Surrogate-model predictions

YB$_{6}$(110) [Pm-3m] grown on RuIn$_{3}$(101) [P4$_{2}$/mnm] by surrogate r2SCAN+rVV10 (remark: this method failed a lab check: work of separation) => ideal work of separation 2.2 J m⁻²